All results below come from a machine-learned surrogate that estimates what the named method would give; none is a calculation or measurement. Some random noise has been added.

For an extra H atom between lattice sites added to a single Sn2V defect in Ge (Fd-3m), the surrogate HSE06 capture energy (drop in energy on adding one neutral interstitial to the neutral cluster) is 2.3 eV.
Result for a vacancy on the O sublattice and the P_O substitutional defect side by side in bixbyite Y2O3 (remark: all defects neutral), surrogate HSE06 level, binding energy: 4.8 eV.
Next is the Ir(111)/B-ended VB2(0001) (aluminium diboride structure) boundary decorated with 0.56 ML of O (remark: not checked against measurements), where surrogate r2SCAN puts the impurity-modified work of separation at 0.2 J/m².
The interstitial-to-cluster binding energy for a single Na interstitial held at a vacancy whose nearest neighbours include one N in germanium (remark: all defects neutral), according to surrogate HSE06, is about 2.5 eV.
If surrogate r2SCAN+rVV10 is used for an overlayer of In(101) on fluorite-type BaF2(111) with S impurities at 1.1e15 cm⁻² at the buried interface (remark: this method failed a lab check: a work of adhesion's change between two substrates), the resulting work of separation (relaxed separated slabs minus the joined interface, per unit area, with the impurity on its preferred side) is 0.3 J/m2.
Using surrogate HSE06, we find that the binding energy for substitutional As on the Al site and a single Br atom replacing O in adjacent positions in the θ-Al2O3 lattice (remark: all defects neutral) is about 0.76 eV.
